Estimates for ideal, clean interfaces

When hexagonal Co(10-10) grown on BiPO4(10-10) is calculated with ML-estimated r²SCAN+rVV10 (remark: this method failed a lab check: work of separation), the work of separation (WoS) is 1.06 J/m^2. We ran ML-estimated r²SCAN+rVV10 on the interface between Al(111) and RhSi(110) (FeSi type) (remark: this method has passed no lab check, and failed one on pairs that react) and found that its interfacial cleavage energy is 2.26 J/m^2. When YSe(100) grown on tetragonal PbTiO3(100) is calculated with ML-estimated r²SCAN+rVV10 (remark: this method failed a lab check: work of separation), the work of separation (WoS) is 2.53 J/m^2. We ran ML-estimated r²SCAN+rVV10 on the interface between Al(111) and Mg-terminated MgB2(0001) (aluminium diboride type) (remark: this method has passed no lab check, and failed one on pairs that react) and found that its interfacial cleavage energy is 1.83 J/m^2. We ran ML-estimated r²SCAN+rVV10 on the interface between Rh(001) and OsO2(110) (rutile type) (remark: this method has passed no lab check, and failed one on pairs that react) and found that its interfacial cleavage energy is 2.64 J/m^2. We ran ML-estimated r²SCAN+rVV10 on K2PtCl6(111) grown on ZnWO4(110) and found that its work of separation (WoS) is 0.49 J/m^2. We ran ML-estimated r²SCAN+rVV10 on P4/mmm FePt(101) on Ibam V6Si5(110) and found that its work of separation (WoS) is 4.09 J/m^2. We ran ML-estimated r²SCAN+rVV10 on Pb(111) on SiO2(110) (rutile structure) (remark: this method failed a lab check: a work of adhesion's change between two substrates) and found that its interfacial cleavage energy is 0.5 J/m^2. We ran ML-estimated r²SCAN+rVV10 on ZrPtGe(001) grown on Sn(110) and found that its work of separation (WoS) is 2.23 J/m^2. When GaF3(10-14) grown on Bi12GeO20(110) is calculated with ML-estimated r²SCAN+rVV10, the work of separation (WoS) is 0.97 J/m^2. We ran ML-estimated r²SCAN+rVV10 on Cd(10-11) grown on Cd2GeAs4(001) (remark: this method failed a lab check: work of separation) and found that its work of separation (WoS) is 0.79 J/m^2. When Ru(10-11) grown on Nb5N6(10-10) is calculated with ML-estimated r²SCAN+rVV10, the work of separation (WoS) is 4.68 J/m^2. When SrGa4(101) grown on MoSi2(001) is calculated with ML-estimated r²SCAN+rVV10, the work of separation (WoS) is 1.92 J/m^2. When Fm-3m InTe(100) on P42/mnm SnO2(100) is calculated with ML-estimated r²SCAN+rVV10 (remark: this method failed a lab check: work of separation), the work of separation (WoS) is 0.66 J/m^2. We ran ML-estimated r²SCAN+rVV10 on Ba3In2O6(001) grown on CaMg2As2(10-11) and found that its work of separation (WoS) is 1.15 J/m^2. We ran ML-estimated r²SCAN+rVV10 on the interface between Zr(0001) and ScB2(10−11) (aluminium diboride type) (remark: this method has passed no lab check, and failed one on pairs that react) and found that its interfacial cleavage energy is 3.6 J/m^2. When MoSe2(0001) grown on AlN(11-20) is calculated with ML-estimated r²SCAN+rVV10, the work of separation (WoS) is 0.39 J/m^2. We ran ML-estimated r²SCAN+rVV10 on SrPd2(110) grown on TaC(100) and found that its work of separation (WoS) is 2.21 J/m^2. When ZrTe3(10-1) grown on Hf(0001) is calculated with ML-estimated r²SCAN+rVV10, the work of separation (WoS) is 2.71 J/m^2. We ran ML-estimated r²SCAN+rVV10 on TaP(001) grown on BiO2(11-1) (remark: this method failed a lab check: work of separation) and found that its work of separation (WoS) is 5.09 J/m^2. When Immm V3B4(001) on P42/mnm IrO2(110) is calculated with ML-estimated r²SCAN+rVV10, the work of separation (WoS) is 4.46 J/m^2. When P-4m2 Ga2AsP(001) [zincblende (100)] on F-43m YNiSb(100) is calculated with ML-estimated r²SCAN+rVV10, the work of separation (WoS) is 1.53 J/m^2. We ran ML-estimated r²SCAN+rVV10 on PdCoO2(0001) grown on Gd2BiO2(101) and found that its work of separation (WoS) is 3.82 J/m^2. When Sn(100) grown on BaF2(110) is calculated with ML-estimated r²SCAN+rVV10 (remark: this method failed a lab check: work of separation), the work of separation (WoS) is 0.31 J/m^2. When ZnTiO3(0001) grown on CdZnTe2(100) [zincblende (110)] is calculated with ML-estimated r²SCAN+rVV10, the work of separation (WoS) is 0.55 J/m^2. When KZnF3(100) grown on Rb2CaH4(001) is calculated with ML-estimated r²SCAN+rVV10, the work of separation (WoS) is 0.56 J/m^2. We ran ML-estimated r²SCAN+rVV10 on Ho(10-10) grown on YZn(110) and found that its work of separation (WoS) is 2.21 J/m^2. When CuAu3(111) grown on Hf(0001) is calculated with ML-estimated r²SCAN+rVV10, the work of separation (WoS) is 3.98 J/m^2. We ran ML-estimated r²SCAN+rVV10 on the interface between W(110) and SnO(001) (litharge type) (remark: this method failed a lab check: a work of adhesion's change between two substrates) and found that its interfacial cleavage energy is 1.71 J/m^2. We ran ML-estimated r²SCAN+rVV10 on LiZn(100) grown on ZnRh2O4(100) (remark: this method failed a lab check: work of separation) and found that its work of separation (WoS) is 3.56 J/m^2. When P63/mmc AuSn(10-10) on Fm-3m VN(100) is calculated with ML-estimated r²SCAN+rVV10, the work of separation (WoS) is 0.96 J/m^2. When Fm-3m Ir(100) on Fd-3m Ge(100) is calculated with ML-estimated r²SCAN+rVV10 (remark: this method failed a lab check: work of separation), the work of separation (WoS) is 3.55 J/m^2.